Learned estimates of DFT results (not first-principles results).

We ran ML-r2SCAN on a largely disordered NiAu/a-ZrO₂ gate stack, interfacial oxygen 7 nm⁻² (remark: a learned potential made the glass; this method failed a lab check) and found that its effective work function is 5.8 eV.
When boron in aluminum at 550 K is calculated with ML-r2SCAN, the free energy of solute segregation to grain boundaries is -0.8 eV.
We ran ML-r2SCAN+rVV10 with HSE06 band edges on the Zn (0001)–monolayer WSSe (S side down) interface (remark: this method failed a lab check) and found that its n-type barrier height is 0.4 eV.
We ran ML-r2SCAN+rVV10 on amorphous Ta₂O₅/Lu₂O₃-doped TiO₂ (7.8 mol% Ta₂O₅ and 3.9 mol% Lu₂O₃) (remark: a learned potential made the glass) and found that its formation energy is -3.3 eV/atom.
When O migration by the vacancy mechanism in BaLa3Sb2O10 [Cmcm] (charge: -2, path: the easiest) is calculated with ML-HSE06 on a learned potential's paths, the migration energy ΔE_m is 0.8 eV.
When a (0 1 0)-oriented surface of CaYCrTiO₆ [#7] is calculated with ML-r2SCAN+U, the ionization energy is 5.5 eV.
We ran ML-r2SCAN+rVV10 on I4/mcm W5Si3(101) on Cmcm BaPd(010) (remark: this method failed a lab check) and found that its work of separation per unit area is 1.9 J m⁻².
When the interface of Ge with Al₀.₇₅Ga₀.₂₅As grown on InP(001) is calculated with ML-HSE06 + SOC (remark: this method failed a lab check), the hole barrier from Ge into Al₀.₇₅Ga₀.₂₅As is 1.0 eV.
When Rb₃Cd₂₈VTe₃₂ [#111] is calculated with ML-r2SCAN, the bulk modulus B is 31 GPa.
We ran ML-r2SCAN+rVV10 with HSE06 band edges on the Zr (0001)–monolayer WSSe (S side down) interface (remark: this method failed a lab check) and found that its n-type barrier height is 0.7 eV.
When the interface between Sc₃CoC₄ and β-Ga₂O₃ (2̄01) is calculated with ML-r2SCAN, the γ_int is -3.9 J m⁻².
When a (0 4 1)-oriented surface of Zr₃PdS [#63] is calculated with ML-r2SCAN+rVV10, the work function is 3.7 eV.